Estimated by a model fitted to DFT

Task: estimate the ML-predicted HSE result for the complex formed by a B-for-Ge substitution and a N interstitial defect (B$_{Ge}$–N$_{i}$) in zinc blende Si$_{0.5}$Ge$_{0.5}$ (an ordered alloy).
Answer: E$_b$ (positive if bound) for Fermi level at the valence band maximum 1.05 eV

Q: What does ML-predicted HSE give for the complex formed by a N-for-O substitution and a Re-for-Hf substitution (N$_{O}$–Re$_{Hf}$) in ferroelectric orthorhombic hafnium oxide?
A: The E$_b$ (positive if bound) for neutral pair from neutral constituents is 2.71 eV.

Q: What does surrogate HSE give for the complex formed by a N antisite on the Si site and an O antisite on the Si site (N$_{Si}$–O$_{Si}$) in sinoite (disilicon dinitride oxide)?
A: The E$_b$ (positive if bound) for N$_{Si}^{×}$ + O$_{Si}^{×}$ ⇌ (N$_{Si}$–O$_{Si}$)$^{×}$ is 1.46 eV.

Task: estimate the estimated HSE result for the complex formed by a Zr-for-In substitution and a Cu interstitial defect (Zr$_{In}$–Cu$_{i}$) in bixbyite indium oxide.
Answer: E$_b$ (positive if bound) for Zr$_{In}^{•}$ + Cu$_{i}^{••}$ ⇌ (Zr$_{In}$–Cu$_{i}$)$^{•••}$ -0.69 eV

Task: estimate the estimated HSE result for the complex formed by a Sc-for-Sn substitution and a Si-for-Sn substitution (Sc$_{Sn}$–Si$_{Sn}$) in rutile tin dioxide (No. 136).
Answer: E$_b$ (positive if bound) for Fermi level at the valence band maximum 0.6 eV

Task: estimate the ML-estimated HSE result for the complex formed by a Cl-for-C substitution and a N interstitial defect (Cl$_{C}$–N$_{i}$) in 4H-silicon carbide.
Answer: E$_b$ (positive if bound) for neutral pair from neutral constituents 2.24 eV

Q: What does estimated HSE give for the complex formed by a C interstitial defect and a Cu interstitial defect (C$_{i}$–Cu$_{i}$) in silicon (Si)?
A: The E$_b$ (positive if bound) for neutral pair from neutral constituents is 1.4 eV.

Q: What does estimated HSE give for a vacancy of Ga next to interstitial Li in β-Ga2O3 (C2/m)?
A: The E$_b$ (positive if bound) for V$_{Ga}^{×}$ + Li$_{i}^{•}$ ⇌ (V$_{Ga}$–Li$_{i}$)$^{•}$ is 1.5 eV.

Q: What does ML-HSE give for Te on P's site next to W on Ga's site in zinc-blende GaP (F-43m)?
A: The E$_b$ (positive if bound) for Fermi level at the conduction band minimum is 0.85 eV.

Task: estimate the ML-estimated HSE result for the complex formed by a W-for-Zn substitution and a Li interstitial defect (W$_{Zn}$–Li$_{i}$) in zinc blende ZnS (No. 216).
Answer: E$_b$ (positive if bound) for W$_{Zn}^{••}$ + Li$_{i}^{•}$ ⇌ (W$_{Zn}$–Li$_{i}$)$^{•••}$ -0.81 eV

Task: estimate the surrogate HSE result for the complex formed by an Ag-for-Zn substitution and a Cr interstitial defect (Ag$_{Zn}$–Cr$_{i}$) in zinc oxide (ZnO).
Answer: E$_b$ (positive if bound) for neutral pair from neutral constituents 2.34 eV

Q: What does ML-HSE give for the complex formed by an As-for-Si substitution and a Ca-for-Si substitution (As$_{Si}$–Ca$_{Si}$) in β-silicon nitride?
A: The E$_b$ (positive if bound) for As$_{Si}$′ + Ca$_{Si}$′′ ⇌ (As$_{Si}$–Ca$_{Si}$)′′′ is -0.57 eV.

Q: What does ML-HSE give for the complex formed by an Al-for-Hf substitution and a Sr-for-Hf substitution (Al$_{Hf}$–Sr$_{Hf}$) in ordered Hf$_{0.5}$Zr$_{0.5}$O$_2$ (No. 7) (an ordered alloy)?
A: The E$_b$ (positive if bound) for Al$_{Hf}$′ + Sr$_{Hf}$′′ ⇌ (Al$_{Hf}$–Sr$_{Hf}$)′′′ is 0.09 eV.

Task: estimate the ML-HSE result for the complex formed by a Sn-for-Y substitution and an O vacancy (Sn$_{Y}$–V$_{O}$) in cubic yttrium oxide (No. 206).
Answer: E$_b$ (positive if bound) for Sn$_{Y}^{•}$ + V$_{O}^{×}$ ⇌ (Sn$_{Y}$–V$_{O}$)$^{•}$ 1.46 eV

Q: What does estimated HSE give for the complex formed by an Al-for-W substitution and a Sc-for-W substitution (Al$_{W}$–Sc$_{W}$) in 2H-tungsten diselenide?
A: The E$_b$ (positive if bound) for Fermi level at the valence band maximum is 1.01 eV.

Q: What does surrogate HSE give for the complex formed by a Ge-for-Si substitution and a Li interstitial defect (Ge$_{Si}$–Li$_{i}$) in α-quartz silica (No. 154)?
A: The E$_b$ (positive if bound) for Fermi level in the middle of the gap is 0.02 eV.

Task: estimate the ML-HSE result for the complex formed by a S-for-O substitution and an Y-for-Al substitution (S$_{O}$–Y$_{Al}$) in alpha-alumina (No. 167).
Answer: E$_b$ (positive if bound) for Fermi level at the valence band maximum 0.82 eV

Task: estimate the surrogate HSE result for the complex formed by an Al-for-W substitution and a C interstitial defect (Al$_{W}$–C$_{i}$) in tungstenite (tungsten disulfide) (No. 194).
Answer: E$_b$ (positive if bound) for Fermi level at the valence band maximum 2.27 eV

Task: estimate the surrogate HSE result for the complex formed by a B-for-Ge substitution and an Y-for-Ge substitution (B$_{Ge}$–Y$_{Ge}$) in quartz-type germanium dioxide.
Answer: E$_b$ (positive if bound) for Fermi level in the middle of the gap 0.29 eV

Q: What does surrogate HSE give for S on Ge's site next to interstitial Li in diamond-cubic Ge (Fd-3m)?
A: The E$_b$ (positive if bound) for Fermi level at the valence band maximum is -0.13 eV.

Q: What does estimated HSE give for the complex formed by a Ta-for-B substitution and a H interstitial defect (Ta$_{B}$–H$_{i}$) in h-boron nitride (No. 194)?
A: The E$_b$ (positive if bound) for Fermi level at the valence band maximum is -0.82 eV.

Q: What does ML-HSE give for the complex formed by a Cu-for-Hf substitution and a Sn-for-Hf substitution (Cu$_{Hf}$–Sn$_{Hf}$) in hafnium silicate (HfSiO$_4$) (No. 141)?
A: The E$_b$ (positive if bound) for neutral pair from neutral constituents is 0.17 eV.

Task: estimate the ML-estimated HSE result for the complex formed by a Fe-for-Al substitution and a C interstitial defect (Fe$_{Al}$–C$_{i}$) in aluminum nitride (AlN).
Answer: E$_b$ (positive if bound) for neutral pair from neutral constituents 1.06 eV

Task: estimate the ML-predicted HSE result for B on Mo's site next to interstitial Li in 2H-MoS2 (P63/mmc).
Answer: E$_b$ (positive if bound) for Fermi level at the valence band maximum 0.69 eV

Task: estimate the surrogate HSE result for the complex formed by a Na-for-Si substitution and a Zn-for-Zr substitution (Na$_{Si}$–Zn$_{Zr}$) in zircon (ZrSiO$_4$).
Answer: E$_b$ (positive if bound) for Na$_{Si}^{×}$ + Zn$_{Zr}$′ ⇌ (Na$_{Si}$–Zn$_{Zr}$)′ 1.81 eV

Task: estimate the ML-HSE result for the complex formed by a Nb-for-Zr substitution and a Ta-for-Zr substitution (Nb$_{Zr}$–Ta$_{Zr}$) in baddeleyite (zirconia).
Answer: E$_b$ (positive if bound) for neutral pair from neutral constituents 0.39 eV

Task: estimate the ML-predicted HSE result for N on O's site next to Zr on Be's site in wurtzite BeO (P63mc).
Answer: E$_b$ (positive if bound) for N$_{O}$′ + Zr$_{Be}^{•}$ ⇌ (N$_{O}$–Zr$_{Be}$)$^{×}$ 1.45 eV

Task: estimate the ML-HSE result for the complex formed by an Al-for-Sc substitution and a S-for-O substitution (Al$_{Sc}$–S$_{O}$) in bixbyite scandium oxide.
Answer: E$_b$ (positive if bound) for Al$_{Sc}^{×}$ + S$_{O}^{••}$ ⇌ (Al$_{Sc}$–S$_{O}$)$^{••}$ 1.14 eV

Task: estimate the estimated HSE result for Al on Ga's site next to Sr on Ga's site in wurtzite GaN (P63mc).
Answer: E$_b$ (positive if bound) for Al$_{Ga}^{×}$ + Sr$_{Ga}$′ ⇌ (Al$_{Ga}$–Sr$_{Ga}$)′ 0.08 eV

Q: What does ML-HSE give for the complex formed by a C-for-As substitution and a Mg-for-Ga substitution (C$_{As}$–Mg$_{Ga}$) in gallium arsenide (GaAs)?
A: The E$_b$ (positive if bound) for neutral pair from neutral constituents is -0.15 eV.

Task: estimate the estimated HSE result for the complex formed by a La vacancy and a C interstitial defect (V$_{La}$–C$_{i}$) in hexagonal lanthanum oxide.
Answer: E$_b$ (positive if bound) for neutral pair from neutral constituents 7.32 eV

Q: What does ML-HSE give for the complex formed by a Ni-for-B substitution and a Be interstitial defect (Ni$_{B}$–Be$_{i}$) in cubic boron arsenide (No. 216)?
A: The E$_b$ (positive if bound) for neutral pair from neutral constituents is 0.41 eV.